Machine-learning estimates for materials that may not exist

Within ML-r2SCAN, ordered Zr2.5Ti0.5As (space group P2/m) is found to have a formation energy of -0.76 eV atom⁻¹.